Output of a DFT surrogate for materials that may not exist (not calculations)

LiTaO3(11-20) grown on PbTi3O7(100) was studied in ML-r²SCAN+rVV10 (remark: this method failed a lab check), where its work of separation W_sep equals 1.14 J/m2.
Within ML-r²SCAN+rVV10, Pm-3m ZrRu(111) on I4/mmm Bi2O2Se(101) (remark: this method failed a lab check) is found to have a work of separation W_sep of 2.64 J/m2.
Zr2InN(0001) grown on Mg3P2(110) was studied in ML-r²SCAN+rVV10 (remark: this method failed a lab check), where its work of separation W_sep equals 2.35 J/m2.
Within ML-r²SCAN+rVV10, BAs(110) grown on Ca2Sn(001) (remark: this method failed a lab check) is found to have a work of separation W_sep of 1.25 J/m2.
Within ML-r²SCAN+rVV10, I41/amd Sn(110) on I4/mcm Ta5Si3(101), fit 2 (remark: this method failed a lab check) is found to have a work of separation W_sep of 2.65 J/m2.
Within ML-r²SCAN+rVV10, cubic CdSe(111)A grown on SmRh(110) (remark: this method failed a lab check) is found to have a work of separation W_sep of 1.77 J/m2.
Within ML-r²SCAN+rVV10, Cu(111) grown on InTaO4(010) (remark: this method failed a lab check) is found to have a work of separation W_sep of 1.33 J/m2.
AuI(001) grown on Ca2PI(0001), lattice match 2 was studied in ML-r²SCAN+rVV10 (remark: this method failed a lab check), where its work of separation W_sep equals 0.13 J/m2.
Within ML-r²SCAN+rVV10, HfMo2(110) grown on AgInTe2(110) (remark: this method failed a lab check) is found to have a work of separation W_sep of 2.54 J/m2.
Within ML-r²SCAN+rVV10, P63/mmc Be(10-10) on Fm-3m LaN(100), fit 2 (remark: this method failed a lab check) is found to have a work of separation W_sep of 1.84 J/m2.
Within ML-r²SCAN+rVV10, Ba5Ta4O15(0001) grown on PdS2(001) (remark: this method failed a lab check) is found to have a work of separation W_sep of 0.42 J/m2.
YbSi2(10-11) grown on YRh2(100) was studied in ML-r²SCAN+rVV10 (remark: this method failed a lab check), where its work of separation W_sep equals 3.44 J/m2.
CdCl2(0001) grown on tetragonal GeO2(110) was studied in ML-r²SCAN+rVV10 (remark: this method failed a lab check), where its work of separation W_sep equals 0.24 J/m2.
ScNiBi(110) grown on Ba3P14(010), lattice match 2 was studied in ML-r²SCAN+rVV10 (remark: this method failed a lab check), where its work of separation W_sep equals 1.18 J/m2.
RbHoSe2(10-14) grown on Ru(10-11), lattice match 4 was studied in ML-r²SCAN+rVV10 (remark: this method failed a lab check), where its work of separation W_sep equals 1.75 J/m2.
PtS(101) grown on Ca3BiN(110), lattice match 2 was studied in ML-r²SCAN+rVV10 (remark: this method failed a lab check), where its work of separation W_sep equals 1.42 J/m2.
I4/mmm TiAl3(101) on F-43m SiGe(110) was studied in ML-r²SCAN+rVV10 (remark: this method failed a lab check), where its work of separation W_sep equals 2.73 J/m2.
Within ML-r²SCAN+rVV10, Ca2Si(001) grown on Rb2PtCl6(100) (remark: this method failed a lab check) is found to have a work of separation W_sep of 0.79 J/m2.
Zr2InN(0001) grown on K3AuO(110), lattice match 2 was studied in ML-r²SCAN+rVV10 (remark: this method failed a lab check), where its work of separation W_sep equals 0.66 J/m2.
Pm-3m RuAl(110) on I4/mmm WSi2(001), fit 3 was studied in ML-r²SCAN+rVV10 (remark: this method failed a lab check), where its work of separation W_sep equals 4.47 J/m2.
Fd-3m Mg2GeO4(110) on Ama2 Sr2SnS4(010), fit 2 was studied in ML-r²SCAN+rVV10 (remark: this method failed a lab check), where its work of separation W_sep equals 1.32 J/m2.
I41/amd Sn(100) on Pnma LaYO3(100) was studied in ML-r²SCAN+rVV10 (remark: this method failed a lab check), where its work of separation W_sep equals 0.87 J/m2.
I4/m Ta4N5(100) on P213 FeSi(110) was studied in ML-r²SCAN+rVV10 (remark: this method failed a lab check), where its work of separation W_sep equals 2.82 J/m2.
Co2FeSi(110) grown on CaF2(111) was studied in ML-r²SCAN+rVV10 (remark: this method failed a lab check), where its work of separation W_sep equals 0.51 J/m2.